Surrogate-model predictions

{"compound": "RuGa2(001) [Fddd] with a ZrB2(10-11) [P6/mmm] overlayer", "method": "estimated r²SCAN+rVV10", "remark": "this method failed a lab check: work of separation", "work of separation [J/m²]": 3.1}
{"compound": "zircon-structured YVO4(100)–CoAl(110) interface", "method": "estimated r²SCAN+rVV10", "remark": "this method failed a lab check: a work of adhesion's change between two substrates", "work of separation [J/m²]": 1}
{"compound": "Mg(0001) on SnO2(101) (rutile structure)", "method": "estimated r²SCAN+rVV10", "remark": "this method failed a lab check: a work of adhesion's change between two substrates", "work of separation [J/m²]": 5.17}
{"compound": "Im-3m Ta(110) on P4132 Mo3Al2C(100)", "method": "estimated r²SCAN+rVV10", "work of separation [J/m²]": 4.93}
{"compound": "monoclinic tungsten trioxide-structured WO3(010)–AgMg(110) interface", "method": "estimated r²SCAN+rVV10", "remark": "this method failed a lab check: a work of adhesion's change between two substrates", "work of separation [J/m²]": 1.28}
{"compound": "K2SnCl6(110) [Fm-3m] with a SiO2(100) [I-42d] overlayer", "method": "estimated r²SCAN+rVV10", "work of separation [J/m²]": 1.23}
{"compound": "Ga(010) on CaMoO4(001) (scheelite structure)", "method": "estimated r²SCAN+rVV10", "remark": "this method failed a lab check: a work of adhesion's change between two substrates", "work of separation [J/m²]": 0.52}
{"compound": "scheelite-structured LiYF4(112)–Y(0001) interface", "method": "estimated r²SCAN+rVV10", "remark": "this method failed a lab check: a work of adhesion's change between two substrates", "work of separation [J/m²]": 0.88}